Estimated by a model fitted to DFT

| Crystal | Space group | System | Method | Remark | Result |
|---|---|---|---|---|---|
| 3C-SiC | F-43m | Te on C's site next to interstitial vanadium (V, which isn't a vacancy) | ML-predicted HSE06 hybrid DFT | - | binding energy for Te_C⁺² + vanadium_i⁺² → (Te_C–vanadium_i)⁺⁴ (positive = bound) -1.44 eV |
| hexagonal GaN | - | Si_Ga-Sr_Ga | surrogate HSE06 hybrid DFT | - | binding energy for Si_Ga⁺¹ + Sr_Ga⁰ → (Si_Ga–Sr_Ga)⁺¹ (positive = bound) 0.45 eV |
| cubic Cu2O | Pn-3m | N hopping between interstitial positions, cuprite, q=-1 | estimated r2SCAN meta-GGA | - | migration barrier 0.95 eV |
| sinoite (Si2N2O) | - | C_O-Se_N | ML-estimated HSE06 hybrid DFT | shallow levels aren't counted | ε(−1/−3) − E_v 6.19 eV |
| wurtzite ZnO | P6_3mc | Ge_Zn-Ge_Zn | ML-estimated HSE06 hybrid DFT | - | binding energy for neutral pair from neutral constituents (positive = bound) 0.19 eV |
| beta-Si3N4 | P6_3/m | Sn_Si-Fe_i | estimated HSE06 hybrid DFT | shallow levels aren't counted | ε(+1/0) − E_v 2.94 eV |
| c-Si | - | C_Si-Pd_Si | estimated HSE06 hybrid DFT | - | binding energy for C_Si⁰ + Pd_Si⁰ → (C_Si–Pd_Si)⁰ (positive = bound) 0.62 eV |
| cubic GaAs | F-43m | migration of the Fe_Ga–V_Ga pair, zinc-blende, q=-3 | ML-HSE06 hybrid DFT | - | migration barrier 2.05 eV |